Calculated results with some random noise added

approximate HSE06 predicts that Ca replacing Hf neighboring Lu replacing Hf in baddeleyite-type HfO2 (remark: the host may rearrange around Ca_Hf–Lu_Hf(+2); the host may rearrange around Ca_Hf–Lu_Hf(+1)) has a (+/2+) CTL above the VBM of -0.39 eV.